Predictions of a model fitted to DFT for real and hypothetical materials (not calculations).

We ran ML-r²SCAN+rVV10 with HSE06 band edges on cubic BaTe(100) on a rhombohedral BaTiO3(11-20) substrate and found that its valence band offset ΔEv (positive if lower in BaTiO3) is 2.6 eV.